Values estimated by a neural network for real and hypothetical materials

formula & space group & case & method & VBM depth below vacuum [eV] \\
\hline
MgCs2Ge4 & No. 216 & (110) surface, from the bulk band edges & ML-r²SCAN & 3.26 \\